None of the values below was calculated or measured; each is a machine-learned estimate of what the named method would yield. Some random noise has been added.

System: Bi on O's site next to interstitial Li in bixbyite In2O3 (Ia-3); functional: surrogate hybrid DFT (HSE06); association energy for neutral defects (isolated defects minus complex): 0.94 eV.
The surrogate hybrid DFT (HSE06) binding energy (energy released on pairing) for neutral defects for Cl on O's site next to interstitial C in MgO (Fm-3m) is 3.2 eV.
Entry for the Co$_{i}$-Ag$_{i}$ complex in beta-Ga$_{2}$O$_{3}$: surrogate hybrid DFT (HSE06) E$_{b}$ (neutral defects, energy cost of separating the pair) = 0.36 eV.
Next is the complex formed by a vacancy on the O sublattice and Sr on the Ge site (V_O–Sr_Ge) in quartz-type GeO2, where surrogate hybrid DFT (HSE06) puts the binding energy (positive if they attract) (between neutral defects) at about 5.4 eV.
System: an As-for-O substitution neighboring a Ba-for-Zn substitution (As_O–Ba_Zn) in zinc oxide; functional: surrogate hybrid DFT (HSE06); binding energy (positive if they attract) (between neutral defects): -0.53 eV.
In surrogate hybrid DFT (HSE06), the binding energy (positive if they attract) (between neutral defects) associated with the carbon interstitial next to calcium on the germanium site in rutile GeO2 is 3.2 eV.
The surrogate hybrid DFT (HSE06) value of the association energy (energy released on pairing, with all species neutral) for a defect pair in 1L WS₂ with an added C atom on top of the layer next to one Mg atom in place of a host W atom is 0.8 eV.
With the surrogate hybrid DFT (HSE06) functional, the binding energy (positive if they attract) (between neutral defects) for the (W_Zr + Au_i) complex in zircon (ZrSiO4) works out to 1.0 eV.
Surrogate hybrid DFT (HSE06) predicts the association energy (neutral pair from neutral constituents, positive = bound) for the Clᵢ-Niᵢ complex in wurtzite beryllium oxide (P6₃mc) to be 5.4 eV.
